Calculated results with some random noise added

formula & space group & case & theory & remark & result \\
\hline
rutile SnO2 & - & Ta substituting for Sn paired with Zn at a site normally held by Sn at nearest-neighbour distance & approximate HSE06 & the host may rearrange around Zn_Sn(+2) & pair binding energy for a Fermi level at the valence band's top -0.19 eV \\
monoclinic HfO2 & P21/c & one N atom in place of a host O atom directly beside Ba occupying one Hf site & approximate HSE06 & the host may rearrange around Ba_Hf–N_O(+3); the host may rearrange around Ba_Hf(0); the host may rearrange around N_O(+3) & binding energy of the complex formed via Ba_Hf(0) + N_O(+3) → Ba_Hf–N_O(+3) 3.37 eV \\
zircon, ZrSiO4 & - & nearest-neighbor pair of an O vacancy and a vacancy on the O site & approximate HSE06 & - & binding energy (positive if they attract) (Fermi level at the host's own trapped electron's level) -0.61 eV \\
4H-SiC & P63mc & interstitial F atom immediately neighbouring Sc on the Si sublattice & approximate HSE06 & - & binding energy (positive if they attract) (between neutral defects) 2.77 eV \\
wurtzite AlN & - & Si on Al's site next to Ti on Al's site & approximate HSE06 & - & energy gain upon Si_Al(+1) + Ti_Al(-1) + e⁻ → Si_Al–Ti_Al(-1) 0.9 eV \\
B1 MgO & - & nearest-neighbor pair of a Sc_Mg substitution and B on the Mg site & approximate HSE06 & - & binding energy of the +2 complex 0.09 eV \\
germanium & - & Sb_Ge-O_i pair & approximate HSE06 & - & defect-pair binding energy for Sb_Ge(+1) + O_i(0) → Sb_Ge–O_i(+1) -0.54 eV \\
α-quartz SiO2 & - & C_Si-V_O pair & approximate HSE06 & - & binding energy of the -1 complex 1.98 eV \\
InGaZnO4 & P2/m & Si on Ga's site next to a vacancy of Ga, an ordered alloy & approximate HSE06 & Si_Ga–v_Ga can rearrange into a lower defect; v_Ga can rearrange into a lower defect & pair binding energy for a Fermi level at the conduction band's bottom 1.24 eV \\
zinc-blende GaAs & F-43m & nearest-neighbor pair of a Zn_Ga substitution and substitutional Mg on the Ga sublattice & approximate HSE06 & Mg_Ga–Zn_Ga(-1) may not be converged & binding energy (positive if they attract) (between neutral defects) -0.18 eV \\
wurtzite GaN & - & nearest-neighbour pair of Cd occupying one Ga site and Fe substituting for Ga & approximate HSE06 & - & charge-neutral pair binding energy 0.25 eV \\
monoclinic Ga2O3 & - & C on the O sublattice immediately neighbouring C substituting for O & approximate HSE06 & the host may rearrange around C_O(+2) & association energy for C_O(0) + C_O(+2) → C_O–C_O(+2) 3.41 eV \\
zincite (ZnO) & - & Sn_Zn-V_Zn complex & approximate HSE06 & - & complex binding energy for total charge +2 0.89 eV \\
monoclinic ZrO2 & - & Ta on the Zr site beside Hf on the Zr site & approximate HSE06 & - & binding energy (positive if they attract) (Hf_Zr(0) + Ta_Zr(+1) → Hf_Zr–Ta_Zr(+1)) 0 eV \\
silicon & - & nearest-neighbor pair of a H atom at an interstitial site and a vacancy on the Si site & approximate HSE06 & - & defect-pair binding energy for v_Si(0) + H_i(+1) → v_Si–H_i(+1) 1.65 eV \\
hafnon, HfSiO4 & - & nearest-neighbour configuration of the O monovacancy and Al at a site normally held by Si & approximate HSE06 & - & binding energy (positive if they attract) (Al_Si(0) + v_O(+2) → Al_Si–v_O(+2)) 1.04 eV \\